Task: estimate the ML-r2SCAN+rVV10 result for melt-quenched amorphous Ti/Ta-doped Al2O3 (15 cation % Ti and 4 cation % Ta) (remark: a learned potential made the glass).
Answer: density 3.61 g/cm³

Q: What does ML-r²SCAN give for melt-quenched amorphous iron-phosphorus-selenium (63 at.% Fe, 20 at.% P and 17 at.% Se) (remark: a learned potential made the glass)?
A: The density is 6.50 g/cm³.